A machine-learned model estimated all of the following values to approximate the stated functional; they are not calculations or measurements. Some random noise has been added.

If ML-r²SCAN+rVV10 is used for V(110)/Ti5Si3(10-10) (Mn5Si3 type) with N at a coverage of 0.67 ML between film and substrate (remark: this method has passed no lab check, and failed one on pairs that react), the resulting relaxed separation energy per unit area is 3.81 J/m2.
Evaluating the interfacial work of separation for the Au(001)/Si-terminated CoSi(111) (FeSi type) interface with an amount of Mn equivalent to 0.88 ML (remark: not checked against measurements) with ML-DFT-r2SCAN gives 2.86 J/m2.
The ML-DFT-r2SCAN functional places the relaxed work of adhesion for the Au(001)-on-Hf-terminated SrHfO3(101) (orthorhombic perovskite type) interface carrying 1.12 ML of B (remark: not checked against measurements) at about 1.35 J/m2.
When Ag(001)/Al-terminated Ti2AlC(0001) (211 MAX type) with F at a coverage of 0.45 ML between film and substrate (remark: this method has passed no lab check, and failed one on pairs that react) is treated with ML-r²SCAN+rVV10, the film-substrate work of separation (including relaxation, with the impurity remaining on the surface where it is more stable) is about 1.3 J/m2.
The ML-r²SCAN+rVV10 prediction for the interfacial work of separation (both surfaces relaxed, impurity retained by the one that binds it more strongly) of the Cu(111)/Ga2O3(100) (β-gallia structure) boundary decorated with 7.6 O atoms per square nanometre (remark: this method failed a lab check: a work of adhesion's change between two substrates) is 1.02 J/m2.
We report the ML-DFT-r2SCAN relaxed adhesion energy (work per area to split the interface, minimized over which surface keeps the impurity) for Co(0001) in contact with Al-terminated V2AlC(0001) (211 MAX type) across an interface containing 8.0e14 atoms/cm² of F (remark: not checked against measurements) as 1.4 J/m2.
